ML-r2SCAN gives La2MoCrC3 (P-1) a predicted band gap of 0.0 eV.